Surrogate-model predictions

{"formula": "monoclinic HfO2", "case": "substitutional C on the O sublattice paired with a Cr interstitial", "xc": "estimated HSE06", "remark": "shallow levels aren't counted", "+2/+1 ionization level above the VBM [eV]": 2.48}
{"formula": "α-quartz SiO2", "case": "substitutional Ga on the O site and interstitial Na side by side", "xc": "ML-predicted HSE06", "remark": "shallow levels aren't counted", "+1/0 thermodynamic level (from VBM) [eV]": 3.16}
{"formula": "LaAlO3", "case": "Fe on interstitial sites in the 0 charge state, rhombohedral", "xc": "ML-estimated r2SCAN", "migration barrier [eV]": 1.28}
{"formula": "rock-salt MgO", "case": "Sc_Mg-C_i pair", "xc": "surrogate HSE06", "binding energy (positive if they attract) (Sc_Mg(+1) + C_i(+1) → Sc_Mg–C_i(+2)) [eV]": -0.37}
{"formula": "monoclinic ZrO2", "case": "interstitial Cr atoms with charge +2", "xc": "estimated HSE06", "migration enthalpy [eV]": 2.63}
{"formula": "3C-SiC", "case": "B in place of one Si atom paired with H on the Si site", "xc": "ML-HSE06", "fixed-charge binding energy for B_Si(-1) + H_Si(-1) → B_Si–H_Si(-2) [eV]": -0.23}
{"formula": "silicon", "case": "interstitially diffusing Pt with charge +1", "xc": "ML-HSE06", "kinetic barrier to long-range diffusion [eV]": 0.33}
{"formula": "C", "sg": "Fd-3m", "case": "single N atom replacing C next to substitutional Au on the C site", "xc": "surrogate HSE06", "remark": "shallow levels aren't counted", "transition level above valence band (-1/-2) [eV]": 3.97}